# ML estimates for materials that may not exist (not first-principles results)

We ran ML-r²SCAN on Ba₃Pt₇In₂ intermetallic in No. 166 and found that its shear modulus is 43 GPa. We ran ML-r²SCAN+rVV10 on V-terminated VB₂(0001) with a Cd(0001) overlayer (remark: this method failed a lab check) and found that its work of separation is 3.0 J/m². We ran ML-r²SCAN+rVV10 on P-3m1 MgO2H2(0001) on I41/amd In2S3(001) (remark: this method failed a lab check) and found that its work of separation is 0.3 J/m². When Sc-Si-Y-O glass (cation ratio Sc:Si:Y = 47:41:12) is calculated with ML-r²SCAN (remark: a learned potential made the glass), the formation energy is -3.4 eV/atom.